Machine-learning estimates, not calculations

- HfZrO4 (Pc), complex of C substituting for O and Ba occupying one Hf site at nearest-neighbour separation, an ordered alloy: ML-estimated HSE06 (remark: shallow levels aren't counted) -2/-4 level below the conduction band minimum 1.46 eV
- wurtzite AlN, Nb on Al's site next to Sn on Al's site: ML-predicted HSE06 binding energy for all-neutral constituents 0.96 eV
- monoclinic HfO2, As_O-N_O complex: ML-HSE06 (remark: shallow levels aren't counted) transition level below conduction band (+4/+2) 3.68 eV
- zinc-blende GaAs, Mn_Ga substitutional defect immediately neighbouring N at a site normally held by As: ML-HSE06 pair binding energy for a Fermi level at mid-gap 0.37 eV
- wurtzite GaN (P63mc), nearest-neighbour configuration of B on the Ga sublattice and substitutional Na on the Ga site: estimated HSE06 (remark: shallow levels aren't counted) thermodynamic 0/-1 level above the valence band 0.7 eV
- 2H-MoS2, Si at a site normally held by Mo with Li at a site normally held by Mo as its nearest neighbour: ML-predicted HSE06 (remark: shallow levels aren't counted) -1/-2 ionization level above the VBM 0.63 eV
- monoclinic ZrO2, Si on O moving with a neighbouring V_O in the +2 charge state: surrogate r2SCAN migration barrier 2.45 eV
- bixbyite In2O3, Ca_In substitution beside Ca on the In site: ML-estimated HSE06 binding energy when E_F lies at mid-gap -0.35 eV
- ZnTe (F-43m), diffusing Br interstitials in the -1 charge state, zinc-blende: surrogate r2SCAN long-range migration barrier 0.97 eV
- 2H-WS2, interstitial Cr paired with substitutional Se on the S site at nearest-neighbour distance: estimated HSE06 binding energy for all-neutral constituents 0.03 eV
- tetragonal SrTiO3, Fe in place of one Ti atom next to the Ti vacancy: ML-estimated HSE06 neutral-state association energy 0.19 eV
- cubic BN, Na_B-V_N complex: surrogate HSE06 defect-pair binding energy for Na_B(0) + v_N(+2) → Na_B–v_N(+2) 5 eV
- diamond-cubic Ge (Fd-3m), S on Ge's site next to interstitial O: estimated HSE06 (remark: shallow levels aren't counted) transition level above valence band (+1/0) 0.3 eV
- diamond, substitutional Co on the C sublattice diffusing with a C vacancy [-2]: ML-r2SCAN hopping barrier for long-range diffusion 6.49 eV
- zinc blende CdTe (F4̄3m), vanadium diffusing interstitially, q = +2: ML-estimated hybrid DFT (HSE06) migration barrier 1.02 eV
- 4H-SiC, one S atom in place of a host Si atom adjacent to an extra H atom between lattice sites: ML-predicted HSE06 reaction energy gain for S_Si(+1) + H_i(-1) → S_Si–H_i(0) 1.14 eV